Machine-learning estimates, not calculations

According to estimated r2SCAN+rVV10, L12 VRh₃ (100) on a cubic TlBr (110) substrate (remark: this method failed a lab check: work of separation) has a W_sep of 1.46 J/m².

According to estimated r2SCAN+rVV10, Ni(111) on B-ended ReB2(0001) (rhenium diboride structure) (remark: this method has passed no lab check, and failed one on pairs that react) has a W_sep of 4.19 J/m².

According to estimated r2SCAN+rVV10, cubic NbO (100) on a half-Heusler VFeSb (100) substrate (remark: this method failed a lab check: work of separation) has a W_sep of 3.55 J/m².

At the estimated r2SCAN+rVV10 level, Pmmn Cu3Ge(001) on P63/mmc Pm(0001) shows a W_sep of 2.78 J/m².

At the estimated r2SCAN+rVV10 level, Fd-3m LaNi2(111) on F-43m AlSb(111)B (remark: this method failed a lab check: work of separation) shows a W_sep of 2.73 J/m².

At the estimated r2SCAN+rVV10 level, CrB-type NiB (111) on a rhombohedral SmSI (0001) substrate (remark: this method failed a lab check: work of separation) shows a W_sep of 0.27 J/m².

According to estimated r2SCAN+rVV10, orthorhombic Sr₂Ge (100) on a cubic MgTe₂ (100) substrate has a W_sep of 2.23 J/m².

According to estimated r2SCAN+rVV10, hexagonal Zr (101̄1) on a tetragonal V₃B₂ (110) substrate has a W_sep of 4.94 J/m².

According to estimated r2SCAN+rVV10, L12 HfIr₃ (100) on a hexagonal MoN (101̄0) substrate has a W_sep of 5.12 J/m².

At the estimated r2SCAN+rVV10 level, tetragonal Ti₅Si₄ (001) on a trirutile MgTa₂O₆ (100) substrate (remark: this method failed a lab check: work of separation) shows a W_sep of 1.94 J/m².

According to estimated r2SCAN+rVV10, Pm-3m RuAl(111) on Fm-3m NiSi2(110) has a W_sep of 4.43 J/m².

At the estimated r2SCAN+rVV10 level, α-W (111) on a rhombohedral NiCl₂ (0001) substrate (remark: this method failed a lab check: work of separation) shows a W_sep of 0.54 J/m².

According to estimated r2SCAN+rVV10, cubic ZrRu (110) on a rhombohedral LaCuO₂ (011̄2) substrate (remark: this method failed a lab check: work of separation) has a W_sep of 1.86 J/m².

At the estimated r2SCAN+rVV10 level, L12 HfIr₃ (100) on an orthorhombic Sb₂Se₃ (100) substrate (remark: this method failed a lab check: work of separation) shows a W_sep of 3.05 J/m².

At the estimated r2SCAN+rVV10 level, tetragonal Nb₅Ge₃ (110) on a hexagonal Zr (101̄1) substrate shows a W_sep of 3.72 J/m².

According to estimated r2SCAN+rVV10, W(110) on Si-ended W5Si3(110) (W5Si3 structure) (remark: this method has passed no lab check, and failed one on pairs that react) has a W_sep of 4.23 J/m².

According to estimated r2SCAN+rVV10, cubic TmAu (110) on a cubic TiW (100) [bcc (100)] substrate has a W_sep of 2.91 J/m².

According to estimated r2SCAN+rVV10, hexagonal VB₂ (101̄2) on a rhombohedral LiPb (011̄2) substrate has a W_sep of 2.34 J/m².

At the estimated r2SCAN+rVV10 level, Pb(001) on Ta-ended Ta2AlC(0001) (211 MAX structure) (remark: this method has passed no lab check, and failed one on pairs that react) shows a W_sep of 2.55 J/m².

At the estimated r2SCAN+rVV10 level, cubic Fe (110) on a tetragonal ZnGeAs₂ (110) substrate (remark: this method failed a lab check: work of separation) shows a W_sep of 2.55 J/m².

According to estimated r2SCAN+rVV10, trigonal Ti₂O (011̄1) on a rhombohedral HgIn (112̄0) substrate has a W_sep of 1.99 J/m².

According to estimated r2SCAN+rVV10, orthorhombic Y₃Ge₅ (001) on a L12 NbIr₃ (100) substrate has a W_sep of 5.23 J/m².

According to estimated r2SCAN+rVV10, orthorhombic PdSi (101) on a hexagonal ZrNi₃ (101̄0) substrate has a W_sep of 3.75 J/m².

According to estimated r2SCAN+rVV10, hexagonal AuSn (101̄1) on a face-centered cubic Ag (100) substrate has a W_sep of 1.71 J/m².